Estimates for ideal, clean interfaces

[ML-estimated r2SCAN+rVV10] R-3m LiPb(10-11) on P4/mbm YB4(001): work per unit area to separate the interface into two free surfaces = 2.98 J/m^2
[ML-estimated r2SCAN+rVV10] Pnma LaYO3(100) on Pmc21 ScAlN2(110) [wurtzite (10-10)]: work per unit area to separate the interface into two free surfaces = 2.12 J/m^2